A fitted model's guesses

With ML-r2SCAN, we obtain for TiZn3Cd3SnO10 [P21/m, no. 11] an estimated least direct gap of 1.4 eV.
Calculations on CMnO4 [C2/m, no. 12] with ML-r2SCAN yield an estimated least direct gap of 1.1 eV.
Calculations on BaZr4N6 [Cmcm, no. 63] with ML-r2SCAN yield an estimated least direct gap of 0.9 eV.
Calculations on C13H22O [P21, no. 4] with ML-HSE06 yield an estimated least direct gap of 5.6 eV.
Calculations on CaMn3Co4O8 [P21, no. 4] with ML-HSE06 yield an estimated least direct gap of 2.4 eV.
With ML-HSE06, we obtain for KLiZrO3 [Pnma, no. 62] an estimated least direct gap of 5.8 eV.
Calculations on KBa2Al2F11 [I4/mmm, no. 139] with ML-r2SCAN yield an estimated least direct gap of 8.1 eV.
With ML-r2SCAN, we obtain for Cs3LiHg2O3 [C2/m, no. 12] an estimated least direct gap of 1.8 eV.
With ML-HSE06, we obtain for Sn2Zn5Si8O22(OH)2 [C2/m] an estimated least direct gap of 4.9 eV.
With ML-HSE06, we obtain for CsCa3CoPd3F20 [C2/c, no. 15] an estimated least direct gap of 1.8 eV.
Calculations on K4WO2(PO4)2 [P63cm, no. 185] with ML-HSE06 yield an estimated least direct gap of 5.0 eV.
With ML-r²SCAN+rVV10, we obtain for BaBeSnS4 [Ama2] an estimated least direct gap of 2.8 eV.